{"compound": "Ra2MnPuO6", "space_group": "Fmmm", "method": "ML-r2SCAN+rVV10 and HSE06", "static k value": 23.5}
{"compound": "hexagonal In14Ni36Ge7As4Pd2", "space_group": "P-6", "method": "ML-DFT (r2SCAN)", "resistivity ρ at 300 K [uOhm cm]": 32.3}
{"compound": "monoclinic KLuP4O12", "space_group": "C2/c", "method": "ML-DFT (r2SCAN)", "remark": "without LO-TO splitting", "top zone-centre optical mode [cm^-1]": 1338}
{"compound": "CdTa/amorphous Al2O3", "method": "ML-DFT (r2SCAN)", "remark": "a learned potential made the glass; this method failed a lab check", "effective work function of the metal on the dielectric [eV]": 3.84}
{"compound": "I-4 Zr3Te(100) on Pm-3m K3OI(110)", "method": "ML-r2SCAN+rVV10 with HSE06 band edges", "remark": "this method failed a lab check", "Schottky barrier height for electrons [eV]": 0.12}
{"compound": "tetragonal In2TeS4", "space_group": "I4/m", "method": "ML-r2SCAN and r2SCAN+rVV10", "optical dielectric constant": 7.22}
{"compound": "rhombohedral Ti3V4C7", "space_group": "R3", "system": "(3-2-12)-oriented surface", "method": "ML-RPBE", "DFT-RPBE NH2 adsorption energy [eV]": 0.02}
{"compound": "orthorhombic Y2Ir5Zn5", "space_group": "Pmmm", "method": "ML-DFT (r2SCAN)", "shear modulus G [GPa]": 71}
{"compound": "hexagonal Ca3C3Se", "space_group": "P-6m2", "method": "ML-DFT (r2SCAN)", "optical dielectric constant": 5.42}
{"compound": "triclinic K7RbMg4Sn8Se24", "space_group": "P-1", "method": "ML-r2SCAN+rVV10", "hole effective mass mh* [m_e]": 3.15}
{"compound": "Cu(001) coating on SrMoO4(001)", "method": "ML-r2SCAN+rVV10", "remark": "this method failed a lab check", "W_sep [J m⁻²]": 0.70}
{"compound": "monoclinic Si9As2N6", "space_group": "P21", "system": "(10-3)-oriented surface", "method": "ML-DFT (r2SCAN)", "IP [eV]": 5.13}
{"compound": "orthorhombic Sr2Al2O5", "space_group": "Fmmm", "system": "nitrogen atom occupying an oxygen lattice site", "method": "ML-r2SCAN with HSE06 band edges", "remark": "further charges may be stable", "(0/-1) defect level above the top of the valence band [eV]": 2.04}
{"compound": "TbCoAl", "space_group": "Cmcm", "method": "ML-DFT (r2SCAN)", "resistivity ρ at 300 K [uOhm cm]": 49}
{"compound": "monoclinic Cu16Zn7GeSi8S32", "space_group": "Cm", "method": "ML-DFT (r2SCAN)", "hole effective mass mh* [m_e]": 1.39}
{"compound": "double perovskite Sr2YTaO6", "system": "fluorine atom occupying an oxygen lattice site", "method": "ML-r2SCAN with HSE06 band edges", "remark": "further charges may be stable", "(0/-1) defect level above the top of the valence band [eV]": 5.36}
{"compound": "Pnma Cd2GeAs4(100) on Fm-3m Be2C(111)", "method": "ML-r2SCAN+rVV10 with HSE06 band edges", "ΔEv (Cd2GeAs4 relative to Be2C) [eV]": -0.12}
{"compound": "cubic Ca2CuAl", "space_group": "Fm-3m", "method": "ML-r2SCAN+rVV10", "estimated energy band gap [eV]": 0.00}
{"compound": "tetragonal Zr4Fe5Al", "space_group": "P4/mmm", "system": "(001)-oriented surface", "method": "ML-RPBE", "O adsorption energy (RPBE) [eV]": -2.15}
{"compound": "orthorhombic CaCd2Se2S", "space_group": "Cmc21", "method": "ML-hybrid DFT (HSE06)", "remark": "without LO-TO splitting", "top zone-centre optical mode [cm^-1]": 298}
{"compound": "monoclinic V4B10Ir3Rh3", "space_group": "P21/m", "method": "ML-DFT (r2SCAN)", "bulk elastic modulus [GPa]": 290}
{"compound": "orthorhombic La4O4Te2S", "space_group": "Amm2", "system": "(011)-oriented surface", "method": "ML-DFT (r2SCAN)", "specific surface energy [J m⁻²]": 0.67}
{"compound": "cubic SrTe", "space_group": "Fm-3m", "system": "tellurium vacancy (V_Te) diffusion, ion charge: -2, path: the easiest", "method": "ML-r2SCAN+rVV10 on a learned potential's paths", "barrier height for migration [eV]": 1.90}
{"compound": "trigonal Lu2Al9Cu3SeO17", "space_group": "P-3m1", "method": "ML-DFT (r2SCAN)", "remark": "without LO-TO splitting", "top zone-centre optical mode [cm^-1]": 860}
{"compound": "Sr7V8P2H12N2O22", "space_group": "P-1", "system": "(111) surface, from the bulk band edges", "method": "ML-hybrid DFT (HSE06)", "IP [eV]": 3.81}
{"compound": "Ca5Zn4Ge", "space_group": "P4/mmm", "system": "(102) surface", "method": "ML-DFT (r2SCAN)", "electron work function [eV]": 2.99}
{"compound": "orthorhombic Sr3P2O8", "space_group": "Cmce", "method": "ML-r2SCAN0", "static k value": 10.0}
{"compound": "monoclinic BaSrAl2V2O10", "space_group": "C2", "method": "ML-hybrid DFT (HSE06)", "estimated energy band gap [eV]": 4.95}
{"compound": "hexagonal Ge4InSbN2", "space_group": "P-6m2", "method": "ML-DFT (r2SCAN)", "estimated energy band gap [eV]": 0.00}
{"compound": "cubic La16Cu7PdPtAu8", "space_group": "Fm-3m", "system": "(311)-oriented surface", "method": "ML-DFT (r2SCAN)", "electron work function [eV]": 2.80}
{"compound": "rhombohedral Be4CuO5", "space_group": "R3m", "system": "(11-20)-oriented surface, from the bulk band edges", "method": "ML-hybrid DFT (HSE06)", "IP [eV]": 6.71}
{"compound": "AlN(10-10) with a PdH overlayer", "method": "ML-r2SCAN with HSE06 band edges", "remark": "this method failed a lab check", "Schottky barrier height for electrons [eV]": 2.95}